Surrogate-model predictions

ML-predicted r2SCAN predicts that $\mathrm{Pt_{i}}$ diffusion in β-Ga$_{2}$O$_{3}$ (4+ charge state) has a migration barrier of 1.5 eV.
ML-predicted r2SCAN gives $\mathrm{Si_{i}}$ diffusion in ordered ferroelectric Hf$_{0.5}$Zr$_{0.5}$O$_{2}$ (neutral charge state) a migration barrier of 1.26 eV.
ML-r2SCAN gives vacancy-assisted diffusion of substitutional As on O sites in rutile O$_{2}$Ti (1+ charge state) a migration barrier of 2.03 eV.
ML-estimated r2SCAN gives $\mathrm{S_{i}}$ diffusion in garnet Al$_{5}$O$_{12}$Y$_{3}$ (neutral charge state) a migration barrier of 0.85 eV.
estimated r2SCAN predicts that $\mathrm{Sc_{i}}$ diffusion in monoclinic O$_{2}$Zr (3+ charge state) has a migration barrier of 2.06 eV.
ML-r2SCAN gives $\mathrm{H_{i}}$ diffusion in bixbyite In$_{2}$O$_{3}$ (1- charge state) a migration barrier of 1.43 eV.
estimated r2SCAN gives $\mathrm{Br_{i}}$ diffusion in wurtzite BeO (1+ charge state) a migration barrier of 1.18 eV.
ML-estimated r2SCAN gives $\mathrm{Cl_{i}}$ diffusion in 4H-CSi (3+ charge state) a migration barrier of 2.51 eV.